Provenance: each value below was estimated by a machine-learned model emulating the named method, and none was calculated or measured. Some random noise has been added.

If estimated r2SCAN+rVV10 is used for an interface holding 0.75 ML of Cl between W(110) and rock salt-type HfN(110) (remark: this method has passed no lab check, and failed one on pairs that react), the resulting relaxed interfacial work of separation is 1.0 J/m2.
The table lists the estimated r2SCAN best-site segregation energy for Zr at an interstitial site at the interface of Si(111) with an overlayer of YB2 (remark: an idealized interface) as -1.1 eV.
The short answer is that the estimated HSE06 defect-pair binding energy (all species neutral, positive for attraction) for the first-neighbour pair formed by the H-on-O substitution and one Ru atom in an interstitial position in GeO2 (P3121) is 3.8 eV.
For the defect binding energy (pair and separate parts all uncharged, positive means bound) of the nearest-neighbour configuration of Mg on the Ge sublattice and a single H atom replacing O in GeO2 (P3121), estimated HSE06 yields 2.39 eV.
For reference, the estimated r2SCAN bulk-to-interface segregation energy for interstitial Cu located at the Ge(111)/Er5Si3 (Mn5Si3 type) boundary (remark: an idealized interface) is -1.77 eV.
Estimated r2SCAN predicts the segregation energy per atom (most stable interface position minus a position inside the semiconductor) for interstitial Fe located at the Si(001)/Bi (arsenic type) boundary (remark: an idealized interface) to be -1.0 eV.
We report the estimated r2SCAN segregation energy (minimum dopant energy over interface sites minus its energy within the semiconductor) for a single N atom replacing Si at the NbGe2/Si(001) interface (remark: an idealized interface) as about -2.4 eV.
Modelling SrTiO3 (I4/mcm) containing Mn occupying one Sr site and the O monovacancy as nearest neighbours with estimated HSE06, one finds that the defect-pair binding energy (all species neutral, positive for attraction) is 0.76 eV.
Result for anti-CdI2-type Ta2C(01-11) coated with Sr(111), with 5.0 atoms of O per square nanometre at the boundary (remark: this method has passed no lab check, and failed one on pairs that react), estimated r2SCAN+rVV10 level, separation energy per unit area (after relaxation, impurity kept on the side that minimizes the energy): about 1.4 J/m2.
For a single C atom replacing As and the H-on-As substitution in adjacent positions in the GaAs (F-43m) lattice, estimated HSE06 gives the defect binding energy (pair and separate parts all uncharged, positive means bound) as 1.1 eV.
The predicted segregation energy (minimum dopant energy over interface sites minus its energy within the semiconductor) for As on a host lattice site at the buried interface of amorphous HfO2-covered Si(001) (remark: an idealized interface; a learned potential made the glass), using estimated r2SCAN, is -0.6 eV.
Q: What is the estimated r2SCAN+rVV10 relaxed work of separation for the Pb(111)/Zr-ended Zr2SnC(0001) (211 MAX structure) stack with Zr at an areal density of 11.7 nm^-2 between the layers (remark: this method has passed no lab check, and failed one on pairs that react)? A: about 2.6 J/m2.
Estimated HSE06 predicts the neutral-interstitial binding energy for the complex formed when Li at an interstitial site joins the vacancy-centred BeV cluster in silicon to be 2.1 eV.
This section concerns a vacancy with two Bi on neighbouring lattice sites in silicon (remark: all defects neutral), whose total cluster binding energy in estimated HSE06 is about 4.1 eV.
